Estimated by a model fitted to DFT

{"compound": "F-43m ZnTe(110) on P4/nmm NaMgAs(001)", "method": "ML-r²SCAN+rVV10", "work of separation [J/m²]": 0.24}
{"compound": "Pm-3m SrTl(110) on Pm-3m MgPd(100)", "method": "ML-r²SCAN+rVV10", "work of separation [J/m²]": 2.32}
{"compound": "tetragonal Hf3Te2(001) on a cubic Cu3Au(100) substrate", "method": "ML-r²SCAN+rVV10", "work of separation [J/m²]": 1.21}
{"compound": "tetragonal Ta2Si(112) on an orthorhombic GdAlO3(110) substrate", "method": "ML-r²SCAN+rVV10", "remark": "this method failed a lab check: work of separation", "work of separation [J/m²]": 2.39}